Rough figures, taken from calculations and perturbed at random.

Estimated unrelaxed work of separation for the a-SiO2–HfMo interface (remark: a learned potential made the glass) (approximate DFT (r2SCAN)): 3.33 J/m².
With approximate r2SCAN+rVV10 with HSE06 band edges, the electron barrier from the lower sheet into the upper for the 2D heterostructure PdS2/HfS2 is 1.00 eV.
Q: What is the approximate r2SCAN (Ansatz, unrelaxed) segregation energy from the bulk for indium replacing silicon at site 4 (surrounded by 1 Ti and 4 Si) in atomic plane 2 of sample 19 of an amorphous Ti0.50Si0.50 contact on silicon? A: about -0.84 eV.
The short answer is that the approximate r2SCAN+rVV10 unrelaxed work of separation for the TiTe2/MoSSe monolayer (Se side down) junction is 0.25 J/m².
For interstitial Ni (Ni_i) diffusion in ZrSiO4 (No. 141, zircon-type, q = +2, unpaired electrons: 2), the upper bound on the migration barrier (in all three dimensions) expected from approximate DFT (r2SCAN) is about 2.61 eV.
Approximate DFT (r2SCAN) predicts the segregation energy at the deepest site for tungsten containing dissolved tantalum at 650 kelvin to be about -0.4 eV.
The approximate r2SCAN (Ansatz, on a learned potential's structure, coarse mesh, grain ang: 14, relaxed ang: 10) result for the segregation energy per defect of a (20-23) grain boundary in Ru with C in hole 3 and S for its roomy atom and its tight atom taken out is -1.22 eV.
The approximate DFT (r2SCAN) data give the metastable transition level above valence band (+1/0) for the O–F complex (O_i–F_i) in 4H-SiC as 1.32 eV.
In approximate r2SCAN+rVV10 with HSE06 band edges, the electron barrier from the lower sheet into the upper associated with the 2D heterostructure PbBi2Te4/WSi2N4 is about -2.3 eV.
Based on approximate DFT (r2SCAN), the metastable transition level above valence band (+5/+4) for the vacancy–C complex (VO–CO) in cubic In2O3 (remark: the host may rearrange around C_O–v_O(+4)) is estimated at 1.03 eV.
Question: For a Σ27(115) grain boundary in Co with substitutional B at the tight site, what is the segregation energy per defect in approximate LDA (VASP, mesh ang: 32)? Answer: -1.85 eV.
Question: For the H–C complex (H_i–C_B) in BN (No. 216), what is the binding energy (positive if they attract) (between neutral defects) in approximate hybrid DFT (HSE06)? Answer: about 4.2 eV.
Based on approximate DFT (r2SCAN), the free energy of segregation to grain boundaries for molybdenum containing dissolved zinc at 500 kelvin is estimated at about -0.46 eV.
